Output of a DFT surrogate for known or invented materials.

At the ML-HSE06 hybrid DFT level, Ge1 In1 Se1 (R-3m, #166) shows an estimated bandgap of 0.70 eV.
According to ML-r2SCAN meta-GGA, Hf1 Li8 P4 (P4_2mc, #105) has a formation energy of -0.85 eV/atom.
At the ML-r2SCAN on a learned potential's paths level, interstitial Ni diffusion in Ni3 Ta1 (I4/mmm, #139) (path: the easiest) shows an activation energy for migration of 0.41 eV.
According to ML-r2SCAN meta-GGA, As1 La21 Pd2 Sr4 (10-10) (P-6m2, #187) has a WF of 2.76 eV.
According to ML-HSE06 + SOC, the In0.1875Al0.0625Ga0.75N–AlxGa1−xN (x = 0.375) heterointerface on a (0001) Al0.5Ga0.5N substrate (remark: this method failed a lab check) has a valence band step from the second layer to the first layer of 0.52 eV.
At the ML-r2SCAN meta-GGA level, HfO2 with a Ni3Co overlayer (remark: a learned potential made the glass) shows an unrelaxed work of adhesion of 2.01 J/m2.
According to an ML model of the study of a defect (r2SCAN, against HSE06's band edges), Zn on Hg's site in Hg2SnSiP4 (I-4) (remark: further charges may be stable) has an E_form (mid-gap Fermi level, growth conditions favoring the defect) of 0.01 eV.
According to ML-r2SCAN meta-GGA, Ge1 H4 N2 O3 Rb4 (P2_1/c, #14) has a bulk modulus B of 24.1 GPa.
According to ML-r2SCAN meta-GGA, F4 O2 Rb2 W1 (P2_1/m, #11) has a m_h of 15.4 m_e.
According to ML-r2SCAN with HSE06 band edges, the C_Se defect in Re1 S2 Se2 Tc1 (P-1, #2) (remark: further charges may be stable) has a (-1/0) thermodynamic transition level above the valence band edge of 0.66 eV.
According to ML-r2SCAN+rVV10, the scheelite-structured SrMoO4(112)/In(101) interface (remark: this method failed a lab check) has an interface separation energy of 0.43 J/m2.
According to ML-r2SCAN+rVV10, Si30C23N17H30 glass (mass density 2.771 g cm⁻³) (remark: a learned potential made the glass) has a Young's modulus of 235 GPa.
According to ML-HSE06 + SOC, the InxGa1−xSb (x = 0.5)–Al0.4375Ga0.5625As0.25Sb0.75 heterointerface on a (001) InAs substrate (remark: this method failed a lab check) has a conduction band step from the first layer to the second layer of 0.26 eV.
At the ML-r2SCAN meta-GGA level, amorphous SiO2/HfO2 with a mixed-oxide dipole layer (75% Be, 25% Hg) (remark: a learned potential made the glass; this method failed a lab check; the HfO2 is largely crystalline) shows a threshold-voltage change (ΔV_TH) of -0.323 V.
At the ML-r2SCAN+rVV10 level, monolayer SnS on a Td-WTe2 electrode shows a rigid work of separation of 0.32 J/m2.
At the ML-HSE06 hybrid DFT level, C28H28F2N2O12 (P-1, #2) shows an estimated bandgap of 3.63 eV.